Estimates, from a fitted model

# ML-estimated mean atomic volume [Å³/atom]; ML-estimated room-temperature thermal conductivity [W/(m K)]
As3Cs2 = 39, 0.75
F7H8N2Ta = 9.0, 1.52
ZnH6O4N3F = 9.0, 1.03
N2Nd4STe2 = 25, 2.09
BCsCuO3 = 16.3, 2.61
Mo4O16RbRh2 = 16.0, 2.47
triclinic Cu0.05Ba1.95HF10P (P-1, No. 2) = 14.3, 1.22
AgGaS4Zn2 = 20, 2.34
Bi3I13O36Rb4 = 16.9, 0.80
Cu4F2Na17O12P3Zn2 = 14.7, 1.33
Na2O2Pd = 13.2, 4.22
Cs2Pd3Se4 = 29, 1.15
F4NaTm = 12.6, 4.01
C4H10O3Se = 9.1, 1.70
BaCsF3 = 24, 1.55
CeClCu = 23, 1.52
LiH6N2AsO3Se = 11.2, 1.09
KTmCdTe3 = 34, 0.83
CH8N2O5P2Sr = 10.2, 0.97
Ce2GaN3 = 14.6, 4.15
H24Mn3N12S6Sn2 = 11.1, 2.03
Bi2FO4Yb = 14.7, 1.85
GdIr = 20, 19.5
AlPtSm = 20, 12.5